Estimates, from a fitted model

# ML-estimated compression modulus [GPa]
NdMnAsO0.92F0.08 75
Si2Ru 199
Ir₂.₉₅Rh₀.₀₅Si 323
Ge₀.₉₅Mn₀.₀₅Cl₂ 19.8
ReH₂O₃ 56
Si6SnS8 24.9
Sr₃Ni(SeO₃)₄ 52
Zr2CoC 155
Al₀.₈Co₆.₀₆₇₂Pt₀.₂₅₂₈W₀.₈₈ 223
H₂Mg₂O₃ 59
SmLaO₃ 136
GdMnGe₃ 86
Sr₃CrO₆ 66
Ho₂W₀.₈Si₃.₂N₆C 166
Amm2 Ag11As3 82
Rh₂Pt₅ 268
K₃Cr₁₂AsO₄₀ 25.2
B4N 213
Mn₂MgAs₂ 52
K₂InP₂ 25.4
GdMg₂Bi₂ 40.4
Mo₃Sb₅.₉₆Te₁.₀₄ 112
YRu₄Sb₁₂ 100
CaAs10 39.4
Mo₃Pd₂O 283
SiNi₂P₄S₁₄ 26.8
NaCdF₃ 57
Ge₂Li₂MgO₆ 86
CaNi2F6 85
Sb₃.₄₄P₀.₅₆ 40.6
NbPd 198
P6₃/mmc Pr₀.₈Yb₀.₂ 25.2